Estimates from a network trained on simulations for known or invented materials:

Sc₄ZnS₂ (Cmcm, no. 63) by ML-r2SCAN+rVV10 → K0 92 GPa
Mg₂Pt₃Al (Cmmm, no. 65) by ML-r2SCAN → K0 159 GPa
La₂NbIr₄Ge₃ (P4̄m2, no. 115) by ML-r2SCAN → K0 164 GPa
Sr₄Sb₂O₉ (P321, no. 150) by ML-r2SCAN → K0 91 GPa
ZrSc2NiGa (Cmcm) by ML-r2SCAN → K0 95 GPa
Bi₃As₃Se₈ (P1̄, no. 2) by ML-r2SCAN+rVV10 → K0 24 GPa
CsK₃Ag₂Sb₂ (P3̄1m, no. 162) by ML-r2SCAN+rVV10 → K0 19 GPa
La2AgGa (R-3m) by ML-r2SCAN → K0 51 GPa
OsNb(PO₄)₂ (P1, no. 1) by ML-r2SCAN+U → K0 106 GPa
Sc₃C₂ (P3̄m1, no. 164) by ML-r2SCAN+D4 → K0 89 GPa
Hf₃SnO₈ (P1, no. 1) by ML-r2SCAN → K0 203 GPa
Y₅Zn₃Ag₂Rh₄ (C2/c, no. 15) by ML-r2SCAN → K0 97 GPa
ScNbAl2ZnFe (I-4m2) by ML-r2SCAN → K0 114 GPa
BaRa7Si8Os7W (P-3m1) by ML-PBEsol → K0 39 GPa
Cs₂Li₅As₂Pd₅ (P4/mmm, no. 123) by ML-r2SCAN → K0 28 GPa
PtMoMg2 (P4/mmm) by ML-r2SCAN → K0 123 GPa